# Learned estimates of DFT results (not simulated directly)

Q: What does ML-r²SCAN+rVV10 give for PaAl3 (P63/mmc)?
A: The predicted band gap is 0.00 eV.

Q: What does ML-r²SCANh give for HoP5 (P21/m) (remark: 4f levels left out)?
A: The predicted band gap is 0.79 eV.

Q: What does ML-GGA-PBEsol give for Cr4Mn2Ga3N3 (I222)?
A: The predicted band gap is 0.00 eV.

Q: What does ML-r²SCAN+U give for As$_5$K$_2$O$_{13}$ (P$\bar{1}$, triclinic)?
A: The predicted band gap is 2.75 eV.